Estimates, from a fitted model

Columns: ML-estimated thermal conductivity λ [W/(cm K)]; ML-estimated Debye temperature θ_D [kelvin]
MnAsSe3 is 0.0341 190
RbY0.67Sm0.33F4 is 0.0182 290
CrAgTe2 is 0.0064 140
SrCo(TiO3)2 is 0.0228 530
Ca0.9Sr0.1F2 is 0.052 480
Zn1.92Cd1.08P2 is 0.0214 280
MgBiGaSiO6 is 0.0227 430
CuSi2Sb3 (Cc) is 0.066 280
CuCd2 is 1.10 240
Mg0.98Ca0.02SiN2Yb0.02O0.03 is 0.160 850
Ga0.1005Rh0.5695S2 is 0.055 350
Ba0.62Sr0.38F2 is 0.0327 310
Na2CeP2 is 0.0306 310
Cd2SiS4 is 0.0160 250
Na7Sb3Se8 is 0.0071 180
VO5 is 0.0300 300
Gd0.25Sm0.75Sb is 0.064 230
Tl3NaTe2 is 0.00445 110
GdAg3Te3 is 0.00436 160
TeH4 is 0.0368 140
KBiSeO is 0.0089 190
Ga2Pb2O5 is 0.0249 270
Ce4FNi is 0.0151 180
Mg3Cr3Sb6As2 is 0.0186 250
BeAl1.98Cr0.02O4 is 0.286 1000
Re3S4Cl is 0.0232 190
K3SnICl4 is 0.0055 170
Bi2Ru is 0.0387 200
Zr2PdO6 is 0.071 510
MgAg8SnSe7 is 0.00255 160
PrSc0.912Lu0.038Sb is 0.0485 250
NiSiP2 is 0.183 480